Br4Cl2K2Ru (C2/c) by ML-r2SCAN+rVV10 => hole effective mass 3.5 m_0
GaMoNbO7 (C2/c) by ML-r2SCAN => hole effective mass 4.9 m_0
B2CRbTe5 (Pnma) by ML-r2SCAN+rVV10 => hole effective mass 1.35 m_0
K2ZrF6 (Cmcm) by ML-r2SCAN => hole effective mass 13.0 m_0
C13H7CdNO5 (P-1) by ML-r2SCAN+rVV10 => hole effective mass 9.3 m_0
AgO2Y (P21/c) by ML-r2SCAN => hole effective mass 1.52 m_0
ZnAlPTe (R3m) by ML-HSE06 with spin-orbit coupling where it matters, averaged at 300 K, over all directions => avg. m_h* at the HSE06 level 0.45 m_0
C4H9ClO2S (P21/c) by ML-r2SCAN+rVV10 => hole effective mass 10.0 m_0
NH4FeLaV2O8(OH) (Pmna) by ML-r2SCAN+U => hole effective mass 7.6 m_0
BaCaSe4Sr2 (P2/m) by ML-r2SCAN+rVV10 => hole effective mass 0.82 m_0
HgMg2Sb4Se7Te (P3c1) by ML-r2SCAN+rVV10 => hole effective mass 0.54 m_0
Ag3KNa2Sb2 (R-3m) by ML-r2SCAN+rVV10 => hole effective mass 0.35 m_0
Ba4Fe2O12OsW (P-1) by ML-r2SCAN+U => hole effective mass 2.89 m_0
F4Hg3O (P213) by ML-r2SCAN => hole effective mass 5.2 m_0
NaP2S6Y (P-31c) by an ML model of a calculation of effective masses (r2SCAN on HSE06's structure, without spin-orbit coupling) => mean hole effective mass m_h* 2.52 m_0
CuSe2Y (P2/m) by ML-r2SCAN => hole effective mass 0.67 m_0